Machine-learning estimates, not calculations

Pnma Ni2Ge(101) on Pm-3m Ni3Ge(111) by ML-estimated r2SCAN+rVV10 -> work of separation 3.38 J/m²